compound; symmetry; case; method; remark; result
FeAl3Si2(001) (Pbcn) deposited on BN(110) (F-43m); -; -; ML-r²SCAN+rVV10 with HSE06 band edges; this method failed a lab check; electron Schottky barrier 2.78 eV
Ag24TaSb7Se32; Cm; (100) surface; ML-DFT (r2SCAN); -; γ_surf 0.20 J/m^2
a-Ge8Sb15Se77; -; -; an ML model of a learned potential; -; mass density (ρ) 4.56 g/cc
GaAs/In0.4375Al0.3125Ga0.25P, (001) orientation, at the in-plane lattice constant of In0.9375Ga0.0625P; -; -; ML-HSE06 + SOC; this method failed a lab check; valence band discontinuity ΔEv (positive if higher in the first layer) 0.59 eV